Estimates for ideal, clean interfaces

rhombohedral KNdTe₂(101̄1) covered by cubic CsBr(110) by ML-r2SCAN+rVV10 → interface separation energy 0.3 J/m2
trigonal HfS₂(0001) covered by D019 Ti₃Al(0001) by ML-r2SCAN+rVV10 (remark: this method failed a lab check: work of separation) → interface separation energy 1.78 J/m2
t-ZrO₂(100) covered by TiSi₂(021) [Cmcm] by ML-r2SCAN+rVV10 (remark: this method failed a lab check: work of separation) → interface separation energy 1 J/m2
orthorhombic SrGd₂O₄(001) covered by 4H-CdBr₂(0001) by ML-r2SCAN+rVV10 → interface separation energy 0.26 J/m2
face-centered cubic Pb(110) covered by tetragonal ZrAl₃(101) by ML-r2SCAN+rVV10 → interface separation energy 1.59 J/m2
orthorhombic Ag₂GeO₃(001) covered by tetragonal Nb₃Si₂(110) by ML-r2SCAN+rVV10 (remark: this method failed a lab check: work of separation) → interface separation energy 3.29 J/m2
trigonal MgI₂(0001) covered by cubic NdSe(100) by ML-r2SCAN+rVV10 (remark: this method failed a lab check: work of separation) → interface separation energy 0.31 J/m2
V(110) in contact with Ti-terminated Ti₅Si₃(101̄1) by ML-r2SCAN+rVV10 (remark: this method has passed no lab check, and failed one on pairs that react) → work of interfacial separation per unit area 4.17 J/m2
marcasite-type NiSb₂(010) covered by fcc Cu(111) by ML-r2SCAN+rVV10 → interface separation energy 1.78 J/m2
tetragonal BaTiO₃(100) covered by trigonal Ce₂N₂Se(011̄1) by ML-r2SCAN+rVV10 → interface separation energy 1.7 J/m2
R-3m Sb2Te2Se(0001) on R-3 NiTiO3(0001) by ML-r2SCAN+rVV10 → interface separation energy 0.62 J/m2
Al(111) in contact with VN(001) by ML-r2SCAN+rVV10 (remark: this method has passed no lab check, and failed one on pairs that react) → work of interfacial separation per unit area 1.44 J/m2
orthorhombic Hf₃AlN(021) covered by hexagonal Ru(101̄0) by ML-r2SCAN+rVV10 → interface separation energy 5.31 J/m2
hexagonal BaAgSb(0001) covered by hexagonal SrAs(101̄0) by ML-r2SCAN+rVV10 → interface separation energy 0.72 J/m2
orthorhombic Ni₂Si(101) covered by tetragonal W₂B(101) by ML-r2SCAN+rVV10 → interface separation energy 5.05 J/m2
Ni(001) in contact with RhSi(001) by ML-r2SCAN+rVV10 (remark: this method has passed no lab check, and failed one on pairs that react) → work of interfacial separation per unit area 3.79 J/m2